Estimates, from a fitted model

# ML-estimated band gap energy [electron volts]; ML-estimated Debye temperature [K]; ML-estimated incompressibility [gigapascals]; ML-estimated atomic volume [Å³]
Ag2 Ge1 Mn1 S4, 2.35, 229, 59, 22.0
Cu2Zn0.02Cd0.98SnS4, 1.38, 270, 66, 21.2
Cd1 O6 Se1 Sr2, 3.76, 382, 123, 13.23
Ca4.8Mg0.2S4Se, 4.18, 398, 60, 23.5
BaLa2Ni0.95Co0.05S5 (I4/mcm), 1.27, 271, 61, 23.6
Ag2 Mg1 S4 Sn1, 2.17, 226, 51, 23.5
Ba0.6Mg1.4MnSe3, 2.25, 232, 43.3, 25.4
Cl4 Sn1, 4.64, 135, 8.1, 31.7
Rb0.94K0.06Tb2CuS4, 1.95, 267, 58, 23.5
Si0.03Bi0.97S2, 1.18, 179, 35.6, 24.3
Ba2 O1 Sb2 Zn2, 0.76, 220, 45.9, 26.2
Sr2P2IO9, 4.44, 364, 67, 14.33
Tl0.05Rb0.95In0.9I3, 2.03, 105, 12.4, 43.7
Cr1 Mn3 O12 Sr1 Te1, 1.62, 396, 72, 13.10
Cd1 Ge1 Se4 Zn1, 2.08, 220, 41.8, 25.2
LiBr0.2F0.8, 9.28, 503, 51, 11.21
C2 Cd1 O6 Sr1, 5.18, 387, 81, 12.44
Eu0.58Ba0.42O, 1.57, 312, 87, 18.54
Cs4Cr3S14, 1.50, 169, 13.6, 29.0
Ba3 Ge4 Nb6 O26, 3.62, 423, 84, 14.21
Sb2Se0.31S2.69 (Pnma), 1.53, 211, 28.7, 24.6
Na2 Ni1 S3 Sb1, 1.41, 252, 30.8, 21.6
F1 O2 Sb1, 3.57, 399, 64, 12.45
I1 K5 O6, 3.13, 317, 43.5, 17.24
Cs1.96K0.04AgBiCl6, 2.73, 160, 27.1, 31.6
Er3 Ge7 K3 Se20, 2.02, 184, 25.2, 27.4
Pb0.6Sn0.4Se, 0.10, 183, 52, 28.1
Al1 Mo1 O6 Y1 (P-31c), 3.32, 519, 142, 11.73
Ag1 Cd2 In1 Se4 (Pmn2_1), 1.21, 177, 48.9, 27.8
La3ScS6, 1.95, 301, 75, 23.6
GaAgSe1.41O0.59, 1.87, 204, 53, 21.1
Cs0.17Na0.83LiTe, 2.85, 218, 21.9, 27.2